At the ML-r2SCAN+rVV10 level, Li6MgTe4(100) [Cmcm] shows a surface energy per unit area of 0.41 J/m^2.
According to ML-HSEsol, MnRh2S4 [Fd-3m] has an estimated bandgap energy of 1.82 eV.
At the ML-r2SCAN level, the V_O× defect in BaCa2O3 [P3] (O-rich) shows an E_f of 6.39 eV.
At the ML-r2SCAN+rVV10 with HSE06 band edges level, a ZnSe(111)A/BeSe(111)A junction shows a VBO (ZnSe relative to BeSe) of 0.10 eV.
According to ML-HSE06, the F_Na defect in double perovskite F6InNaRb2 (remark: further charges may be stable) has a trap level Et − Ev (+/0) of 1.16 eV.
At the ML model of a learned potential level, non-crystalline Se-Ge-As-Ga (30 at.% Ge, 16 at.% As and 10 at.% Ga, balance Se) shows a density of 4.67 g/cm^3.
According to ML-r2SCAN+rVV10, a film of Na(110) on α-cristobalite-structured SiO2(111) (remark: this method failed a lab check) has an ideal work of separation of 0.92 J/m^2.
According to ML-r2SCAN, non-crystalline (Al0.58Ga0.34Y0.08)2O3 (remark: a learned potential made the glass) has an estimated Eg including tail states of 3.73 eV.